Machine-learning estimates, not calculations

According to ML-estimated DFT (r2SCAN), interstitial Fe diffusion in 4H-SiC (q=+1) has a migration barrier of 2.35 eV. According to ML-predicted hybrid DFT (HSE06), a defect pair of an As-on-N substitution and a Ga-on-Al substitution (As_N–Ga_Al) in wurtzite AlN [P63mc] has a pair binding energy (positive if bound) for As_N[0] + Ga_Al[0] ⇌ (As_N-Ga_Al)[0] of 0.14 eV. According to surrogate hybrid DFT (HSE06), a defect pair of a Fe-on-Al substitution and a Fe-on-Al substitution (Fe_Al–Fe_Al) in corundum (Al2O3) has a pair binding energy (positive if bound) for Fe_Al[+] + Fe_Al[+] ⇌ (Fe_Al-Fe_Al)[2+] of -0.21 eV. According to ML-predicted hybrid DFT (HSE06), a defect pair of a F-on-O substitution and an interstitial F atom (F_O–F_i) in β-Ga2O3 [C2/m] has a pair binding energy (positive if bound) for Fermi energy at mid-gap of 1.17 eV. At the surrogate hybrid DFT (HSE06) level, interstitial N diffusion in zircon-type ZrSiO4 (q=-1) shows a migration barrier of 1.49 eV. At the estimated hybrid DFT (HSE06) level, a defect pair of substitutional Re and substitutional Zn (Re_Si–Zn_Si) in diamond cubic Si [Fd-3m] shows a pair binding energy (positive if bound) for Re_Si[2+] + Zn_Si[−] ⇌ (Re_Si-Zn_Si)[+] of 2.61 eV. According to surrogate hybrid DFT (HSE06), a defect pair of substitutional Al and an interstitial Fe atom (Al_C–Fe_i) in cubic diamond (C) has a pair binding energy (positive if bound) for Al_C[−] + Fe_i[+] ⇌ (Al_C-Fe_i)[0] of 1.72 eV. At the surrogate hybrid DFT (HSE06) level, a defect pair of a S-on-O substitution and a Sb-on-Ge substitution (S_O–Sb_Ge) in alpha-quartz GeO2 [P3121] shows a pair binding energy (positive if bound) for S_O[2+] + Sb_Ge[+] ⇌ (S_O-Sb_Ge)[3+] of -1.22 eV. According to surrogate hybrid DFT (HSE06), a defect pair of an Ag-on-Zr substitution and a Ge-on-Zr substitution (Ag_Zr–Ge_Zr) in monoclinic ZrO2 has a pair binding energy (positive if bound) for Fermi level at the host's own trapped hole's level of 0.28 eV. At the ML-predicted hybrid DFT (HSE06) level, a defect pair of substitutional In and an interstitial K atom (In_Ge–K_i) in α-Ge shows a pair binding energy (positive if bound) for In_Ge[−] + K_i[+] ⇌ (In_Ge-K_i)[0] of 0.43 eV. According to surrogate hybrid DFT (HSE06), Va_Ca-mediated Ba_Ca diffusion in fluorite-type CaF2 (q=-2) has a migration barrier of 2.22 eV. According to ML-predicted hybrid DFT (HSE06), interstitial vanadium diffusion in zinc blende GaAs (q=+1) has a migration barrier of 0.94 eV. At the ML-predicted hybrid DFT (HSE06) level, La on Zn's site next to Na on Zn's site in wurtzite ZnO [P63mc] shows a pair binding energy (positive if bound) for La_Zn[+] + Na_Zn[−] ⇌ (La_Zn-Na_Zn)[0] of 0.49 eV. At the ML-hybrid DFT (HSE06) level, interstitial Cu next to interstitial Li in rhombohedral LaAlO3 [R-3c] shows a pair binding energy (positive if bound) for Cu_i[+] + Li_i[+] ⇌ (Cu_i-Li_i)[2+] of 0.1 eV. According to ML-hybrid DFT (HSE06), a defect pair of an O-on-Zn antisite defect and a Si-on-O substitution (O_Zn–Si_O) in monoclinic InGaZnO4 [P2/m] (ordered mixed crystal) has a pair binding energy (positive if bound) for Fermi energy at mid-gap of 4.59 eV. At the surrogate hybrid DFT (HSE06) level, interstitial K next to interstitial Mn in β-Si3N4 [P63/m] shows a pair binding energy (positive if bound) for K_i[+] + Mn_i[0] ⇌ (K_i-Mn_i)[+] of 0.39 eV.